None of the values below was calculated or measured; each is a machine-learned estimate of what the named method would yield. Some random noise has been added.

ML-estimated DFT (r2SCAN) predicts the bulk-to-interface transfer energy (dopant energy at the best interface site minus that in the semiconductor) for an interface between TaMoN and Si(001) containing interstitial Cr (remark: an idealized interface) to be -2.81 eV.
Modelling the Pd interstitial held at a vacancy whose nearest neighbours include two As in diamond-cubic Ge (Fd-3m) with ML-estimated hybrid DFT (HSE06), one finds that the interstitial detachment energy (cost of moving the added interstitial far from the cluster, all species neutral) is about 2.7 eV.
As for TiN(001) on VB(101) (CrB type) with 3.0 atoms of O per square nanometre where the two meet (remark: not checked against measurements), the separation energy per unit area (after relaxation, impurity kept on the side that minimizes the energy) with ML-estimated DFT (r2SCAN) comes out at about 1.59 J m⁻².
Using ML-estimated hybrid DFT (HSE06), we find that the attachment energy (one extra neutral interstitial joining a neutral cluster, positive if bound) for the defect in Ge made by adding one Ni atom in an interstitial position to a dopant-vacancy complex of composition Al3V is 2.5 eV.
The short answer is that the ML-estimated hybrid DFT (HSE06) Eb (neutral pair from neutral constituents, positive if bound) for Ag on Si's site next to interstitial Pd in diamond cubic Si (Fd-3m) is 1.5 eV.
The predicted binding energy E_b for neutral pair from neutral constituents (isolated defects minus complex) for the N_S-Mn_i associate in 2H-tungsten disulfide, using ML-estimated hybrid DFT (HSE06), is 2.3 eV.
The entry for the Ru(0001)/B-terminated ZrB2(0001) (aluminium diboride type) interface after the addition of H at a dose of 1.2e15 cm^-2 (remark: this method has passed no lab check, and failed one on pairs that react) records the ML-estimated r2SCAN+rVV10 work of separation as about 1.96 J m⁻².
The ML-estimated DFT (r2SCAN) result for the segregation energy (energy change on moving the dopant from inside the semiconductor to its most stable interface site) of the NbPtSi/Si(001) heterointerface hosting Ga at a site normally held by Si (remark: an idealized interface) is -0.9 eV.
Checked the ML-estimated hybrid DFT (HSE06) binding energy (positive if they attract) (between neutral defects) for the complex formed by a nickel interstitial defect and a vanadium interstitial defect in 3C-GaP and got 0.59 eV.
The binding energy (positive if they attract) (between neutral defects) obtained with ML-estimated hybrid DFT (HSE06) for La(Mo)–O(S) in 2H-molybdenum disulfide is 1.16 eV.
For reference, the ML-estimated DFT (r2SCAN) film-substrate work of separation (including relaxation, with the impurity remaining on the surface where it is more stable) for an interface holding 4.1e14 atoms/cm² of Cl between Sn(100) and Si-terminated Ti3SiC2(0001) (312 MAX type) (remark: not checked against measurements) is 0.2 J m⁻².
For V3Si on Si(110) with Se at a site normally held by Si at the interface (remark: an idealized interface), the segregation energy (minimum dopant energy over interface sites minus its energy within the semiconductor) at the ML-estimated DFT (r2SCAN) level of theory is -1.5 eV.
In this work, the work of separation for the Ru(0001)/BaSO4(100) (baryte type) boundary decorated with H at 7.1 atoms per nm² (remark: not checked against measurements) at the ML-estimated DFT (r2SCAN) level is 0.3 J m⁻².
